Machine-learning estimates, not calculations

estimated HSE06 run on fluorite CeO2, nearest-neighbor pair of an O_Ce substitution and Mg replacing a Ce atom (remark: shallow levels aren't counted) finished: energy of the -2/-4 transition above the valence band top = 2.8 eV
surrogate HSE06 run on rhombohedral LaAlO3 (R-3c), complex of Cl on the O site and a N atom at an interstitial site (remark: shallow levels aren't counted) finished: transition level for +4/+3 relative to the VBM = 0.68 eV
ML-estimated HSE06 run on monoclinic HfO2, nearest-neighbor pair of interstitial N and Sn substituting for Hf (remark: shallow levels aren't counted) finished: transition level below conduction band (+2/+1) = 3.65 eV
ML-HSE06 run on zinc-blende InP (F-43m), Zn atom occupying an In site beside substitutional Nb on the In sublattice (remark: shallow levels aren't counted) finished: thermodynamic charge transition level (0/-1) from the valence band = 1.31 eV
ML-predicted HSE06 run on InGaZnO4 (P2/m), Nb on the In sublattice next to K on the In sublattice, an ordered alloy (remark: shallow levels aren't counted) finished: transition level above valence band (+2/+1) = 0.27 eV
surrogate HSE06 run on zinc-blende GaAs, Na on Ga's site next to Te on As's site finished: neutral complex dissociation energy = 1.89 eV
surrogate HSE06 run on w-AlN, complex of Ca replacing an Al atom and Cl at a N site (remark: shallow levels aren't counted) finished: transition level above valence band (0/-1) = 5.29 eV
ML-predicted HSE06 run on α-quartz GeO2 (P3121), complex of As occupying one Ge site and one Li atom in place of a host Ge atom at nearest-neighbour separation finished: charge-neutral pair binding energy = 4.97 eV